Machine-learning estimates, not calculations

## ferroelectric orthorhombic HfO2, Mg-Ca pair (Mg_{Hf}–Ca_{Hf})
ML-estimated HSE06 results
binding energy E_b (Ca_{Hf} (q = 0) + Mg_{Hf} (q = -2) → (Ca_{Hf}-Mg_{Hf}) (q = -2), energy cost of separating the pair): 0.94 eV

## monoclinic ZrO2 in P21/c, Cd on Zr's site next to F on O's site
ML-HSE06 results
binding energy E_b (neutral pair from neutral constituents, energy cost of separating the pair): 4.57 eV

## β-Ga2O3 in C2/m, Ca on Ga's site next to Si on Ga's site
ML-estimated HSE06 results
binding energy E_b (Fermi energy at mid-gap, energy cost of separating the pair): 0.56 eV

## 4H-CSi, Sr-Sc pair (Sr_{C}–Sc_{C})
surrogate HSE06 results
binding energy E_b (Sc_{C} (q = -1) + Sr_{C} (q = -1) → (Sc_{C}-Sr_{C}) (q = -2), energy cost of separating the pair): 0.69 eV

## α-quartz O2Si, F-S pair (F_{i}–S_{O})
ML-predicted HSE06 results
binding energy E_b (Fermi energy at the valence band edge, energy cost of separating the pair): 2.83 eV

## theta-Al2O3 in C2/m, Zr-In pair (Zr_{Al}–In_{Al})
ML-HSE06 results
binding energy E_b (In_{Al} (q = 0) + Zr_{Al} (q = +1) → (In_{Al}-Zr_{Al}) (q = +1), energy cost of separating the pair): 0.04 eV

## β-N4Si3, Mg-In pair (Mg_{Si}–In_{Si})
ML-HSE06 results
binding energy E_b (Fermi energy at the conduction band edge, energy cost of separating the pair): -1.33 eV

## HfO4Zr in Pc, vacancy-Ca pair (v_{O}–Ca_{Zr}), atomically ordered alloy
ML-estimated HSE06 results
binding energy E_b (Fermi level at the host's own trapped hole's level, energy cost of separating the pair): 0.91 eV